Estimates for ideal, clean interfaces

Hf3Te2(001) deposited on Ba2NF(10-14) by estimated r2SCAN+rVV10 (remark: this method failed a lab check: work of separation) -> work of separation (WoS) 0.48 J/m^2
Pm-3m RuAl(100) on Fm-3m HfN(100) by estimated r2SCAN+rVV10 -> work of separation (WoS) 4.07 J/m^2
P63/mmc CrSb(10-10) on Fm-3m Ag(111) by estimated r2SCAN+rVV10 -> work of separation (WoS) 1.34 J/m^2
CrSb(0001) deposited on ZrSiSe(001) by estimated r2SCAN+rVV10 -> work of separation (WoS) 0.85 J/m^2
Cu2O(110) deposited on MnO2(100) by estimated r2SCAN+rVV10 -> work of separation (WoS) 1.45 J/m^2
Pm-3m Pd3Sn(111) on P63/mmc Ta2GaC(0001) by estimated r2SCAN+rVV10 -> work of separation (WoS) 4.27 J/m^2
Ce(111)/SrO-terminated cubic perovskite-structured SrTiO3(001) by estimated r2SCAN+rVV10 (remark: this method failed a lab check: a work of adhesion's change between two substrates) -> interfacial cleavage energy 1.56 J/m^2
AlTi4N3(0001) deposited on YMg(111) by estimated r2SCAN+rVV10 -> work of separation (WoS) 2.51 J/m^2
SrHg(100) deposited on Pt2Si(100) by estimated r2SCAN+rVV10 -> work of separation (WoS) 2.55 J/m^2
ZnRh2O4(100) deposited on MnO(100) by estimated r2SCAN+rVV10 -> work of separation (WoS) 1.79 J/m^2
PbTe(100) deposited on InBr(010) by estimated r2SCAN+rVV10 -> work of separation (WoS) 0.36 J/m^2
Hf3Te2(001) deposited on RuAl(100) by estimated r2SCAN+rVV10 -> work of separation (WoS) 2.1 J/m^2
Sr(10-11) deposited on V(110) by estimated r2SCAN+rVV10 -> work of separation (WoS) 1.84 J/m^2
Zr2Si(101) deposited on ThGe(100) by estimated r2SCAN+rVV10 -> work of separation (WoS) 2.32 J/m^2
Ni3B(001) deposited on Mo2C(111) by estimated r2SCAN+rVV10 -> work of separation (WoS) 4.74 J/m^2
Cu(110) deposited on Ni3Si(100) by estimated r2SCAN+rVV10 -> work of separation (WoS) 4.25 J/m^2
Cr3C(001) deposited on ThN(100) by estimated r2SCAN+rVV10 -> work of separation (WoS) 2.99 J/m^2
TbAs(100) deposited on Ta2B(101) by estimated r2SCAN+rVV10 -> work of separation (WoS) 2.51 J/m^2
PtSi(100) deposited on Rb2PtCl6(111) by estimated r2SCAN+rVV10 (remark: this method failed a lab check: work of separation) -> work of separation (WoS) 0.78 J/m^2
Cmcm YGe(010) on P63/mcm Hf5Ge3(10-11) by estimated r2SCAN+rVV10 -> work of separation (WoS) 2.65 J/m^2
TiGe2(111) deposited on YSe(100) by estimated r2SCAN+rVV10 -> work of separation (WoS) 1.37 J/m^2
cubic TaN(100) deposited on CuMnAs(100) by estimated r2SCAN+rVV10 -> work of separation (WoS) 1.97 J/m^2
Ti2C(111) deposited on BaI2(001) by estimated r2SCAN+rVV10 (remark: this method failed a lab check: work of separation) -> work of separation (WoS) 1.12 J/m^2
Fm-3m Rb2Te(110) on Fm-3m CdO(100) by estimated r2SCAN+rVV10 -> work of separation (WoS) 0.41 J/m^2
Ni3Sn4(001) deposited on Zn2SnO4(001) [spinel (100)] by estimated r2SCAN+rVV10 (remark: this method failed a lab check: work of separation) -> work of separation (WoS) 1.37 J/m^2
Y3TaO7(010) deposited on FeS2(100) by estimated r2SCAN+rVV10 -> work of separation (WoS) 1.01 J/m^2
I41/a HfGeO4(001) on P-3m1 TiS2(0001) by estimated r2SCAN+rVV10 -> work of separation (WoS) 0.24 J/m^2
Fm-3m Al(110) on F-43m InAs(110) by estimated r2SCAN+rVV10 (remark: this method failed a lab check: work of separation) -> work of separation (WoS) 0.95 J/m^2
AlB2-type YSi2(10-10) deposited on Cu3Sn(021) by estimated r2SCAN+rVV10 -> work of separation (WoS) 1.97 J/m^2
KMgF3(100) deposited on ZnGa2Te4(100) by estimated r2SCAN+rVV10 -> work of separation (WoS) 0.18 J/m^2
CoAsS(010) deposited on AlAs(110) by estimated r2SCAN+rVV10 -> work of separation (WoS) 1.03 J/m^2
CrSb(10-10) deposited on bcc W(110) by estimated r2SCAN+rVV10 -> work of separation (WoS) 3.41 J/m^2